Estimated by a model fitted to DFT

We ran ML-predicted r2SCAN+rVV10 on cubic BaZrO3(100) with an orthorhombic SrNbO3(010) overlayer (remark: this method failed a lab check: work of separation) and found that its work of separation is 2.87 J/m².

We ran ML-predicted r2SCAN+rVV10 on NiAl(110) on V-ended V3Si(001) (A15 structure) (remark: this method has passed no lab check, and failed one on pairs that react) and found that its work of separation is 3.23 J/m².

When defect chalcopyrite ZnAl2Te4(100) with a tetragonal MnO2(110) overlayer is calculated with ML-predicted r2SCAN+rVV10, the work of separation is 0.79 J/m².

We ran ML-predicted r2SCAN+rVV10 on hexagonal BaAg5(11-21) with a hexagonal Ru(10-11) overlayer and found that its work of separation is 2.74 J/m².

We ran ML-predicted r2SCAN+rVV10 on Pb(001) on a ReO3(110) substrate (remark: this method has passed no lab check, and failed one on pairs that react) and found that its work of separation is 0.55 J/m².

We ran ML-predicted r2SCAN+rVV10 on I4/mmm In(101) on Im-3m Ra(100) and found that its work of separation is 1.43 J/m².

We ran ML-predicted r2SCAN+rVV10 on monoclinic BiO2(111) with a cubic CoSi2(111) overlayer (remark: this method failed a lab check: work of separation) and found that its work of separation is 4.02 J/m².

When Co(0001) on a WO3(010) substrate is calculated with ML-predicted r2SCAN+rVV10 (remark: this method failed a lab check: a work of adhesion's change between two substrates), the work of separation is 1 J/m².

We ran ML-predicted r2SCAN+rVV10 on cubic GeTe(110) with a fcc Ag(110) overlayer (remark: this method failed a lab check: work of separation) and found that its work of separation is 1.23 J/m².

We ran ML-predicted r2SCAN+rVV10 on cubic Li2Se(110) with an α-MoGe2(001) overlayer (remark: this method failed a lab check: work of separation) and found that its work of separation is 0.87 J/m².

We ran ML-predicted r2SCAN+rVV10 on cubic BaSnO3(110) with a cubic LuS(100) overlayer (remark: this method failed a lab check: work of separation) and found that its work of separation is 2.72 J/m².

When orthorhombic CaZrO3(001) with a cubic Ca(110) overlayer is calculated with ML-predicted r2SCAN+rVV10 (remark: this method failed a lab check: work of separation), the work of separation is 1.08 J/m².